A fitted model's guesses for possibly hypothetical materials (not calculations):

* Ti3InP (Pm-3m): ML-DFT-r2SCAN average linear thermal expansion coefficient at 300 K 8.0 10⁻⁶/K
* ScMoN2 (C2/m): ML-r2SCAN, quasi-harmonic to first order r2SCAN-calculated average linear thermal expansivity at T = 300 K 6.2 10⁻⁶/K
* Ta5Ga2C3 (R-3m): ML-DFT-r2SCAN average linear thermal expansion coefficient at 300 K 6.4 10⁻⁶/K
* CuPt2 (I4/mcm): ML-DFT-r2SCAN average linear thermal expansion coefficient at 300 K 11.1 10⁻⁶/K
* Tl2PbMo2O8 (R-3m): ML-r2SCAN, quasi-harmonic to first order r2SCAN-calculated average linear thermal expansivity at T = 300 K 18.8 10⁻⁶/K
* V4ZnGa3 (P-4m2): ML-r2SCAN, quasi-harmonic to first order r2SCAN-calculated average linear thermal expansivity at T = 300 K 11.8 10⁻⁶/K
* Mg2ZnGa (I4/mcm): ML-r2SCAN, quasi-harmonic to first order r2SCAN-calculated average linear thermal expansivity at T = 300 K 22.2 10⁻⁶/K
* LiMgPO4 (Cmcm): ML-DFT-r2SCAN average linear thermal expansion coefficient at 300 K 13.7 10⁻⁶/K
* Li5Ca4(AsO4)4F (I-4): ML-r2SCAN, quasi-harmonic to first order r2SCAN-calculated average linear thermal expansivity at T = 300 K 15.5 10⁻⁶/K
* Ga4As3N (P-43m): ML-DFT-r2SCAN average linear thermal expansion coefficient at 300 K 6.9 10⁻⁶/K
* BaO (barium monoxide) (Fm-3m): ML-DFT-r2SCAN average linear thermal expansion coefficient at 300 K 15.5 10⁻⁶/K
* SrSeF (C2/m): ML-DFT-r2SCAN average linear thermal expansion coefficient at 300 K 17.5 10⁻⁶/K
* Ba2Cu4Ni2Au (P-6): ML-r2SCAN, quasi-harmonic to first order r2SCAN-calculated average linear thermal expansivity at T = 300 K 16.1 10⁻⁶/K
* GdAlO3 (gadolinium aluminate) (Pnma): ML-r2SCAN, quasi-harmonic to first order r2SCAN-calculated average linear thermal expansivity at T = 300 K 6.8 10⁻⁶/K
* PtCu2 (Pnnm): ML-DFT-r2SCAN average linear thermal expansion coefficient at 300 K 12.4 10⁻⁶/K
* Li3CuHg2P2Se3 (P-4m2): ML-DFT-r2SCAN average linear thermal expansion coefficient at 300 K 17.4 10⁻⁶/K